Machine-learning estimates, not calculations

anatase TiO2 (I41/amd), Al on Ti's site next to interstitial Cl by surrogate HSE06 -> defect-pair binding energy for Al_Ti(0) + Cl_i(+1) → Al_Ti–Cl_i(+1) 0.55 eV
InGaZnO4 (P2/m), N on O's site next to interstitial Zn, an ordered alloy by surrogate HSE06 -> binding energy (positive if they attract) (between neutral defects) 2.32 eV
diamond cubic Si (Fd-3m), sodium atom at an interstitial site beside beryllium substituting for silicon by ML-estimated HSE06 -> binding energy (positive if they attract) (between neutral defects) 2.1 eV
MgO (Fm-3m), nearest-neighbor pair of a Cl atom at an interstitial site and a Mg vacancy by estimated HSE06 -> binding energy (attraction positive) for v_Mg(-2) + Cl_i(0) → v_Mg–Cl_i(-2) 1.27 eV